ML-DFT (r2SCAN) gives Ge63Te37 glass (remark: a learned potential made the glass) a zero-frequency dielectric constant of 28.0.
ML-r2SCAN, without spin-orbit coupling, over all directions gives BaAs2O6 (space group P-31m) a conduction-band effective mass of 0.47 mₑ.
ML-r2SCAN with HSE06's shift predicts that amorphous In23Ge30P17Te30 (remark: a learned potential made the glass; this method failed a lab check) has an estimated Tauc gap energy E_T of 0.35 eV.
ML-r2SCAN+rVV10 predicts that LaYTe2 (space group R-3m) has an ω_p of 5.09 eV.
ML-r2SCAN+rVV10 with HSE06 band edges gives a monoclinic CuAl (001)/α-Ge3N4 (10-10) stack, coincidence cell 2 (remark: this method failed a lab check) an n-type SBH of 1.62 eV.
ML-r2SCAN+rVV10 gives WO3-Na2O-SiO2 glass (molar ratio 86.2:6.4:7.4) (remark: a learned potential made the glass) a density of 5.13 g/cc.
ML-r2SCAN with HSE06 band edges gives a Pb/O-terminated diamond (001) Schottky junction (remark: this method failed a lab check) an n-type SBH of 3.28 eV.
ML-HSE06+SOC predicts that the interface of ZnMgSe (Zn fraction 0.75) with Si0.34375Ge0.5625Sn0.09375, strained to Si0.5Ge0.5 (001) (remark: this method failed a lab check) has a VBO (Zn0.75Mg0.25Se − Si0.34375Ge0.5625Sn0.09375) of -1.60 eV.
ML-DFT (r2SCAN) gives a crystalline Hf3ScN4 gate on amorphous Al2O3 (remark: a learned potential made the glass; this method failed a lab check) an eWF of 4.91 eV.
ML-hybrid DFT (HSE06) predicts that the (10-1) surface of Ba3Ge4P6 (space group P21/m) (from the bulk band edges) has an ionization potential of 3.23 eV.
ML-RPBE predicts that the (2 0 1) monoclinic MgSc8SiS10 surface (space group C2/m) has an OH adsorption energy (RPBE) of -1.06 eV.
ML-DFT (r2SCAN) gives cubic Ac3Ag3As4 (space group I-43d) a modulus of elasticity in shear of 35.4 GPa.
ML-r2SCAN+rVV10 predicts that the (012) surface of Bi8Te3SeS10 (space group P2221) has a surface energy σ of 0.42 J m-2.
ML-r2SCAN+rVV10 and HSE06 predicts that Cu2(OH)3F (space group P21/m) has a static dielectric constant κ of 6.52.
ML-hybrid DFT (HSE06) predicts that the (01-12) rhombohedral LaAg3F12 surface (space group R-3c) (from the bulk band edges) has an ionization potential of 10.68 eV.
ML-r2SCAN+rVV10 gives a two-layer V2Se5 slab (remark: this method failed a lab check) a work of adhesion of 0.337 J m-2.